Rough figures, taken from calculations and perturbed at random.

In the case of the vacancy-Hf pair (V_Ge–Hf_Ge) in quartz-type GeO₂ (remark: v_Ge can rearrange into a lower defect), the E_bind (isolated defects minus complex) for Hf_Ge⁰ + V_Ge⁻ ⇌ (Hf_Ge–V_Ge)⁻ from approximate r²SCAN is about 2.57 eV.
The predicted grain boundary segregation energy per defect for Σ7(123) Ir GB (form 2) + Si_i (site 3), using approximate r²SCAN, is -2.0 eV.
Note on the Zr-Cl pair (Zr_Al–Cl_O) in α-Al₂O₃ (remark: Cl_O–Zr_Al(-1) has rearranged away from the named sites; the host may rearrange around Cl_O–Zr_Al(-1)): E_bind (isolated defects minus complex) for Cl_O⁺ + Zr_Al⁻ + e⁻ ⇌ (Cl_O–Zr_Al)⁻ with approximate HSE is about 2.0 eV.
If you need the ΔEm for 3D migration for interstitial Br (Brᵢ) diffusion in TiO₂ (I4₁/amd, tetragonal, anatase, q = +1), approximate HSE gives about 0.79 eV.
